Output of a DFT surrogate:

crystal & symmetry & functional & electron effective mass m* [m_0] \\
\hline
P$_{8}$H$_{8}$N$_{2}$O$_{2}$ & P$\bar{1}$ & ML-r2SCAN+rVV10 & 1.39 \\
Mg9VO20 & P1 & ML-r2SCAN+U & 20.6 \\
BaCa$_{26}$(O$_{2}$)$_{27}$ & I4/mmm & ML-DFT-r2SCAN & 1.50 \\
ordered ZnSe$_{0.75}$S$_{0.25}$ & I$\bar{4}$2m & ML-r2SCAN+rVV10 & 0.151 \\
Na2MgSiS4 & I-4 & ML-r2SCAN+rVV10 & 0.46 \\
C15H12Br6OPbS2 & P-1 & ML-r2SCAN+rVV10 & 2.9 \\
CuScPu$_{2}$O$_{8}$ (copper scandium plutonium oxide) & Pm & ML-DFT-r2SCAN & 3.9 \\
Ac$_{2}$GaAlO$_{6}$ (actinium gallium aluminum oxide) & P2$_{1}$/m & ML-DFT-r2SCAN & 0.43 \\
C14H21NO3 & P21 & ML-r2SCAN+rVV10 & 7.7 \\
tetragonal K2PbCoO4 (potassium lead cobalt oxide) & I-4 & ML-r2SCAN+U & 0.43 \\
Mg$_{3}$HfO$_{5}$ (magnesium hafnium oxide) & P2$_{1}$/c & ML-DFT-r2SCAN & 0.59 \\
Be$_{3}$CdS$_{4}$ (beryllium cadmium sulfide) & I$\bar{4}$2m & ML-r2SCAN+rVV10 & 0.45 \\
ordered Sr$_{0.75}$Ca$_{2.25}$N$_{2}$ & R$\bar{3}$ & ML-r2SCAN+U+rVV10 & 0.31 \\
Na$_{2}$PbO$_{2}$ (sodium lead oxide) & P$\bar{1}$ & ML-r2SCAN+rVV10 & 0.72 \\
Sc$_{2}$NbF$_{6}$ (scandium niobium fluoride) & P$\bar{3}$m1 & ML-r2SCAN+U+rVV10 & 7.0 \\
SmMoO3 & Imma & ML-r2SCAN+U & 1.03 \\